Calculated results with some random noise added

With approximate HSE06, we obtain for the oxygen vacancy beside substitutional nitrogen on the oxygen sublattice in monoclinic HfO2 a binding energy of the +4 complex of -0.1 eV.
Calculations on C in place of one N atom paired with Li substituting for Ga in wurtzite GaN with approximate HSE06 (remark: C_N–Li_Ga(+5) can rearrange into a lower defect; C_N–Li_Ga(+5) may not be converged; C_N–Li_Ga can rearrange into a lower defect; the host may rearrange around C_N(+3)) yield an equilibrium binding energy at the valence band's top of 6.09 eV.